Surrogate-model predictions for known or invented materials:

| Compound | Space group | Theory | Product of electrical resistivity ρ and carrier mean free path λ [×10⁻¹⁶ Ω m²] |
|---|---|---|---|
| MgPu2SnB | P1 | ML-r²SCAN | 59.6 |
| Ba4VRh2Al | P-6m2 | ML-r2SCAN+rVV10 | 38.5 |
| PrNb6S8 | R-3 | ML-r²SCAN | 47.5 |
| Zn15Fe10Pd24Au3 | R3m | ML-r²SCAN | 14.2 |
| NbSi2P4 | P63/mmc | ML-r²SCAN | 30.9 |
| Ca3PdTl2 | Fdd2 | ML-r²SCAN | 28.4 |
| SrAu3In3 | P31m | ML-r²SCAN | 18.1 |
| Nb6C4P | Cmcm | ML-r²SCAN | 19.6 |
| CaYGa4 | P6/mmm | ML-r²SCAN | 25.9 |
| C15b YbCu4In | - | ML-r²SCAN | 14.7 |
| Y4SiCAg | Cmcm | ML-r²SCAN | 44.5 |
| Ag3Bi2SnTe6 | C2/m | ML-r2SCAN+rVV10 | 41.1 |
| BaSr2Pd | Cmcm | ML-r2SCAN+rVV10 | 52.3 |
| Al21GaGe7B | I4/mmm | ML-r²SCAN | 14.1 |
| Pr2MgSi2 | P4/mbm | ML-r²SCAN | 37.3 |
| AlMgAuIn | I4mm | ML-r²SCAN | 10.8 |